Surrogate-model predictions

- 2H-WS2, complex of the F-on-S substitution and Cd on the W sublattice at nearest-neighbour separation: ML-estimated HSE06 (remark: shallow levels aren't counted) thermodynamic -1/-2 level above the valence band 0.93 eV
- α-Al2O3, Ru on interstitial sites carrying total charge +4: ML-predicted r2SCAN migration enthalpy 4.25 eV
- 3C-SiC, nickel atom occupying a silicon site beside boron at a silicon site: ML-predicted HSE06 (remark: shallow levels aren't counted) E(+1/0) − E_VBM 0.2 eV
- ZnO (P63mc), interstitial F diffusion, wurtzite, charge +1: ML-HSE06 migration barrier 1.85 eV
- wurtzite GaN, complex of P substituting for N and an extra, interstitial Cl atom: estimated HSE06 (remark: shallow levels aren't counted) transition level for +1/0 relative to the VBM 2.49 eV
- BN (F-43m), C atom occupying a N site next to substitutional Ge on the B sublattice: estimated HSE06 energy gain upon C_N(0) + Ge_B(+1) → C_N–Ge_B(+1) 0.59 eV
- cubic diamond (C), Cl_i interstitial beside a nitrogen atom occupying a carbon site: estimated HSE06 energy lowering upon pairing, N_C(0) + Cl_i(-1) → N_C–Cl_i(-1) 2.95 eV
- sinoite (Si2N2O), nearest-neighbor pair of substitutional Mg on the Si sublattice and As substituting for Si: ML-predicted HSE06 (remark: shallow levels aren't counted) transition level for +1/0 relative to the VBM 0.69 eV
- bixbyite In2O3, single C atom replacing O and Be at a site normally held by In on neighbouring sites: surrogate HSE06 equilibrium binding energy at the host's own trapped hole's level 2.47 eV
- rutile SnO2, nearest-neighbour pair of P at a site normally held by O and a single Hf atom replacing Sn: ML-predicted HSE06 pair binding energy (Hf_Sn(+1) + P_O(+5) → Hf_Sn–P_O(+6)) 0.36 eV
- fluorite CeO2, Si on Ce's site next to Ti on Ce's site: estimated HSE06 (remark: shallow levels aren't counted) thermodynamic +1/0 level above the valence band 0.87 eV
- zinc-blende GaP, first-neighbour pair formed by the Li interstitial and the P vacancy: ML-HSE06 binding energy (positive if they attract) (between neutral defects) 2.12 eV
- wurtzite AlN (P63mc), interstitial Co beside Mo replacing an Al atom: estimated HSE06 pair binding energy at total charge 0 1.54 eV
- rhombohedral YOF, -1 state of the N interstitial: estimated HSE06 migration energy 1.61 eV
- diamond-cubic Ge, Zn_Ge-N_i pair: ML-HSE06 binding energy (positive if they attract) (Fermi level at the valence band's top) 1.08 eV
- diamond cubic Si (Fd-3m), substitutional Ag on the Si site as a nearest neighbour of Au occupying one Si site: ML-HSE06 binding energy associated with Ag_Si(0) + Au_Si(0) → Ag_Si–Au_Si(0) 1.72 eV